Estimated by a model fitted to DFT

monoclinic Ga2O3, complex of Ba in place of one Ga atom and In on the Ga site by ML-predicted HSE06 => binding energy (positive if they attract) (Ba_Ga(-1) + In_Ga(0) → Ba_Ga–In_Ga(-1)) 0 eV
rutile (TiO2), titanium vacancy beside manganese in place of one titanium atom by ML-HSE06 => E_B (neutral) 0.23 eV
monoclinic HfO2, Sc_Hf substitutional defect next to one N atom in an interstitial position by estimated HSE06 => fixed-charge binding energy (q = 0) 0.62 eV
zinc-blende InP, silicon replacing an indium atom beside arsenic replacing an indium atom by ML-predicted HSE06 => binding energy evaluated at the valence band's top -0.5 eV
β-Si3N4, Se substituting for N next to Se occupying one N site by ML-estimated HSE06 => binding energy (positive if they attract) (Se_N(+1) + Se_N(+1) → Se_N–Se_N(+2)) -0.54 eV
silicon, nearest-neighbour configuration of a single Ru atom replacing Si and substitutional Bi on the Si site by ML-HSE06 => energy released by the reaction Bi_Si(0) + Ru_Si(0) → Bi_Si–Ru_Si(0) 0.81 eV
2H-MoS2, nearest-neighbour pair of the S vacancy and substitutional La on the Mo site by ML-estimated HSE06 => binding energy of the +1 complex 1.41 eV
SiGe, ordered as zinc blende (the real alloy is random), 1NN complex of a single Be atom replacing Si with a vacancy left by a missing Si atom by ML-estimated HSE06 => complex binding energy with E_F at the conduction band's bottom -0.65 eV
hexagonal GeO2, complex of arsenic substituting for oxygen and a Sr_Ge substitution by estimated HSE06 => binding energy for all-neutral constituents 3.9 eV
alpha-quartz SiO2 (P3221), As at a site normally held by Si and B occupying one Si site on neighbouring sites by surrogate HSE06 => binding energy (positive if they attract) (Fermi level at the conduction band's bottom) -0.58 eV
zinc-blende GaP, complex of a Nb atom occupying a Ga site and Sn at a Ga site by surrogate HSE06 => defect-pair binding energy for Nb_Ga(0) + Sn_Ga(+1) → Nb_Ga–Sn_Ga(+1) 0.13 eV
rutile SnO2, C_Sn-Zn_Sn complex by ML-predicted HSE06 => binding energy for all-neutral constituents 1.33 eV
wurtzite AlN, Mn on Al's site next to Ti on Al's site by estimated HSE06 => binding energy associated with Mn_Al(+1) + Ti_Al(+1) → Mn_Al–Ti_Al(+2) -0.42 eV
3C-SiC, V_Si vacancy beside substitutional Ta on the C sublattice by estimated HSE06 => defect-pair binding energy for Ta_C(+1) + v_Si(0) → Ta_C–v_Si(+1) 3.85 eV
germanium, substitutional Ag on the Ge site and one H atom in an interstitial position side by side by ML-estimated HSE06 => binding energy (positive if they attract) (Ag_Ge(-1) + H_i(+1) → Ag_Ge–H_i(0)) 1.06 eV
HfZrO4 (Pc), Cu interstitial beside a Sc_Hf substitution, an ordered alloy by ML-predicted HSE06 => binding energy (positive if they attract) (Sc_Hf(-1) + Cu_i(+1) → Sc_Hf–Cu_i(0)) 0.43 eV